Task: estimate the ML-r2SCAN+rVV10 result for La4Ac2CuW2O13Br5 (P-1).
Answer: shear modulus 37.2 GPa

Task: estimate the ML-r2SCAN result for In$_{25}$Cu$_{3}$Pd$_{14}$Pt$_{36}$ (No. 70).
Answer: shear modulus 51 GPa

Q: What does ML-r2SCAN+D4 give for Pd2Te (Cmcm)?
A: The shear modulus is 23.4 GPa.

Task: estimate the ML-r2SCAN result for Zr$_{8}$CuPd (No. 69).
Answer: shear modulus 39.2 GPa

Task: estimate the ML-r2SCAN result for MgZr$_{3}$V$_{5}$Ru$_{15}$Au$_{16}$ (No. 99).
Answer: shear modulus 64 GPa

Task: estimate the ML-r2SCAN result for Mg$_{30}$In$_{3}$Ga$_{10}$Sn$_{2}$Hg$_{3}$ (No. 146).
Answer: shear modulus 24.4 GPa

Task: estimate the ML-r2SCAN result for Zn3Al (P63/mmc).
Answer: shear modulus 24.2 GPa

Q: What does ML-r2SCAN give for Rb2Li2PbO4 (C2/m)?
A: The shear modulus is 31.0 GPa.